Values estimated by a neural network for real and hypothetical materials (not calculations):

In2MoO10Te2 (P21/c), point defect H(i)
functional: ML-r2SCAN+rVV10 with HSE06 band edges
remark: further charges may be stable
transition level above valence band (+1/0): 2.8 eV

Sc2OSe2 (P21/c), point defect V(Se)
functional: ML-r2SCAN with HSE06 band edges
remark: further charges may be stable
transition level above valence band (+1/0): 2.1 eV

Nb6MgCa2O12 (C2/c), point defect V(O)
functional: ML-HSE06 hybrid DFT
remark: further charges may be stable
transition level above valence band (+1/0): 0.3 eV

GaAgSi2P4 (I-4), point defect P(Si)
functional: ML-DD-RSH-CAM
remark: further charges may be stable
transition level above valence band (+1/0): 1.6 eV